# Estimates from a network trained on simulations for real and hypothetical materials (not first-principles results)

| compound | symmetry | system | method | remark | result |
|---|---|---|---|---|---|
| AgBiTe2 | R3m | - | ML-r2SCAN, quasi-harmonic to first order | - | mean linear thermal expansion at 300 K by r2SCAN 15 10⁻⁶/K |
| orthorhombic Al3GeSe2 | Immm, #71 | - | ML-DFT-r2SCAN | - | plasma frequency 4.7 eV |
| MgZnCu2Bi8Te16 | F-43m | - | ML-r2SCAN+rVV10 | - | shear modulus 9 GPa |
| monoclinic Sr2CaSn2N2 | P21/m, #11 | - | ML-DFT-r2SCAN | - | phonon-limited resistivity at 300 K 36 μΩ cm |
| (112)-oriented monoclinic Cu2NiTiO4 surface | C2/m, #12 | - | ML-r2SCAN+U | - | ionization energy 5.2 eV |
| Sm0.9Si0.1O1.55/InGaAs2 | - | - | ML-r2SCAN with hybrid band edges | a learned potential made the glass; this method failed a lab check; 4f levels left out | electron barrier 2.7 eV |
| W(110) on WSi-ended W5Si3(110) (W5Si3 structure) | - | - | ML-r2SCAN+rVV10 | this method failed a lab check | work of separation 5.3 J/m² |
| tetragonal Ti2Fe2Pt2GaMg | P-4m2, #115 | - | ML-DFT-r2SCAN | - | bulk modulus 153 GPa |
| tetragonal SrRhPdSn2 | I-4m2, #119 | - | ML-DFT-r2SCAN | - | plasma frequency 4.5 eV |
| orthorhombic Ba4Ca2Ti2Ge3O16 | Fddd, #70 | - | ML-DFT-r2SCAN | - | shear modulus 64 GPa |
| P-3m1 MgCl2(0001) on P3221 SiO2(10-11), fit 2 | - | - | ML-r2SCAN+rVV10 with HSE06 band edges | - | valence offset (film less substrate) 1.2 eV |
| Gd5Sn3 | P63/mcm | neutral Sn vacancy, Sn-rich | ML-DFT-r2SCAN | - | formation energy 3.5 eV |
| (310)-oriented monoclinic Ag2HfS3 surface | C2/m, #12 | - | ML-r2SCAN+rVV10 | - | ionization energy 5.9 eV |
| (001)-oriented monoclinic SrBiScTe4 surface | P2/m, #10 | from the bulk band edges | ML-r2SCAN+rVV10 | - | ionization energy 3.8 eV |
| (112)-oriented orthorhombic InTaN surface | Pmc21, #26 | - | ML-RPBE | - | adsorption energy of CO by RPBE -1.3 eV |
| monoclinic Pd5Ge | C2/m, #12 | - | ML-DFT-r2SCAN | - | predicted band gap 0.0 eV |
| amorphous Si77B14Zr9 oxynitride with 5% N | - | - | ML-DFT-r2SCAN | a learned potential made the glass | static dielectric constant 4.6 |
| rhombohedral ordered CaSb0.5P0.5 | R-3m, #166 | - | ML-DFT-r2SCAN | - | formation energy -1.1 eV per atom |
| orthorhombic Na2Al2Si3O10 | Fdd2, #43 | - | ML-DFT-r2SCAN | - | bulk modulus 46 GPa |
| trigonal Se(10-10) deposited on orthorhombic Sr2Si(100) | - | - | ML-r2SCAN+rVV10 | this method failed a lab check | work of separation 2.0 J/m² |
| Pnma GeS(100) on R-3c AlF3(10-14) | - | - | ML-r2SCAN+rVV10 with HSE06 band edges | - | valence offset (film less substrate) 7.0 eV |
| CaGe2O5 | C2/c | - | ML-DFT-r2SCAN | - | electronic permittivity 3.6 |
| Sr3FeN3 | Cmcm | at 300 K | ML-DFT-r2SCAN | - | isotopically pure lattice thermal conductivity 4 W/(m K) |
| (20-1)-oriented monoclinic Li7In5 surface | C2/m, #12 | - | ML-RPBE | - | adsorption energy of H by RPBE 0.0 eV |